Wherever a method is named below, the value is a machine-learned estimate of what it would give, not a calculation or measurement. Some random noise has been added.

[ML-estimated HSE06] The pair binding energy for a defect pair in SiGe (F-43m) with one W atom in an interstitial position next to one Br atom in place of a host Si atom (remark: all defects neutral) is about 1.98 eV.
Note that the ML-estimated HSE06 pair binding energy for the nearest-neighbour pair of interstitial Hf and Ta at an interstitial site in Ge (Fd-3m) (remark: all defects neutral) is 1.9 eV.
The ML-estimated HSE06 value of the interstitial trapping energy (energy before capture minus energy after, neutral charge states throughout) for one Na atom in an interstitial position added to the As2V complex in Ge is about 1.8 eV.
The value we adopt for the ML-estimated HSE06 binding energy (neutral pair relative to its separate neutral parts, positive if bound) of interstitial Nb and substitutional Sb on the Ge site in adjacent positions in the SiGe lattice is about 0.5 eV.
ML-estimated HSE06 predicts the neutral-pair binding energy (positive when the pair is more stable than its separate neutral parts) for the first-neighbour pair formed by a single Nb interstitial and Se occupying one Si site in SiGe, ordered as zinc blende (the real alloy is random) to be about 0.5 eV.
ML-estimated HSE06 predicts the complex binding energy (sum of the two neutral formation energies minus that of the neutral pair) for C occupying one Ge site directly beside the Nb_Si substitutional defect in SiGe, ordered as zinc blende (the real alloy is random) to be 1.29 eV.
We report the ML-estimated HSE06 neutral binding energy (referenced to the two isolated neutral defects, positive if pairing is favoured) for Ge (Fd-3m) with the H_i defect sitting right next to the S interstitial as about 0.55 eV.
